Compound; Symmetry; Case; Method; Remark; Result
TaMnCr3In3WO18; Pm; -; ML-r2SCAN+U and HSE06; -; ε_s 22.9
Sr24Ni7PdO32; Pm-3m; -; ML-r2SCAN+U; -; shear modulus G 59 GPa
In(101) on LaOCl(001) (matlockite structure); -; -; ML-r2SCAN+rVV10; this method failed a lab check; work of interfacial separation per unit area 0.28 J m⁻²
CsNa3SiO4; P-1; (110) surface; ML-r²SCAN; -; surface energy σ 0.44 J m⁻²